{"formula": "Rb3CeSc7SiS10", "sg": "P-1", "xc": "ML-r2SCAN+rVV10", "energy of formation [eV per atom]": -1.9}
{"formula": "Ca₁₅ZnTe₁₆(111)", "sg": "Im3̄m, No. 229", "xc": "ML-r2SCAN", "surface energy [J/m²]": 0.5}
{"formula": "CuZn(110) on Ni2Si(101) (Co2Si structure)", "xc": "ML-r2SCAN+rVV10", "remark": "this method failed a lab check", "work of separation [J/m²]": 3.2}
{"formula": "ZrGaAl₂(105)", "sg": "P4/mmm, No. 123", "xc": "ML-r2SCAN", "work function [eV]": 4.2}
{"formula": "C₁₂H₁₀HfN₄O₁₀", "sg": "C2/c, No. 15", "xc": "ML-r2SCAN+rVV10", "mean electron mass [electron masses]": 6}
{"formula": "Tl₁₅V₁₇O₃₂", "sg": "C2, No. 5", "xc": "ML-r2SCAN+rVV10", "predicted band gap [eV]": 0.0}
{"formula": "Hg₀.₀₆₂₅Zn₀.₉₃₇₅S₀.₄₃₇₅Se₀.₅₆₂₅/AlAs heterojunction, (001) orientation, at the in-plane lattice constant of GaAs", "xc": "ML-HSE06 + spin-orbit coupling", "remark": "this method failed a lab check", "hole barrier from the first layer into the second [eV]": -0.6}
{"formula": "SiZrSe₂", "sg": "Fd3̄m, No. 227", "xc": "ML-r2SCAN", "predicted band gap [eV]": 0.0}